- Hf3Al5Ga3Pd9 (Cmc21): ML-r2SCAN meta-GGA interband ε2 (1.25 eV) 29.6
- Sn2Pt4Ca (P42/mnm): ML-r2SCAN meta-GGA interband ε2 (1.25 eV) 25.9
- Ga2In3Lu (Amm2): ML-r2SCAN meta-GGA interband ε2 (1.25 eV) 60
- VRe2Ir6 (C2/m): ML-r2SCAN meta-GGA interband ε2 (1.25 eV) 56.3
- YSc3Ag4Pd4 (Cm): ML-r2SCAN meta-GGA interband ε2 (1.25 eV) 21.1
- RuNi8Ga12Ca3Sr3 (P-6m2): ML-r2SCAN meta-GGA interband ε2 (1.25 eV) 28.1
- Pt2MgScCa (I-4m2): ML-r2SCAN meta-GGA interband ε2 (1.25 eV) 17.7
- NpU3Ti4Ni3Te9 (P4mm): ML-r2SCAN+rVV10 interband ε2 (1.25 eV) 13.2